Surrogate-model predictions

According to estimated DFT-r2SCAN, the O–vacancy pair moving on the Si sublattice in 4H-silicon carbide (charge state +2) has a migration barrier of 7.2 eV.